Compound, Functional, Remark, Work per unit area to separate the interface into two free surfaces [J/m²]
P21/c MoO2(10-1) on Fd-3m C(111), ML-r2SCAN+rVV10, this method failed a lab check, 3.8